{"formula": "Al29.7Si13.3O28.5N28.5 glass", "xc": "ML-r2SCAN+rVV10", "remark": "a learned potential made the glass", "density [g/cm³]": 3.04}
{"formula": "CsRb3Y3Pa2TlS12", "sg": "P-1, #2", "xc": "ML-hybrid DFT (HSE06)", "estimated band gap [eV]": 2.65}
{"formula": "NaMg2IO6", "sg": "Pnnm, #58", "xc": "ML-hybrid DFT (HSE06)", "estimated band gap [eV]": 4.50}
{"formula": "film of Tl (0001) on LiCl (001)", "xc": "ML-r2SCAN+rVV10", "remark": "this method failed a lab check", "work of separation [J/m²]": 0.25}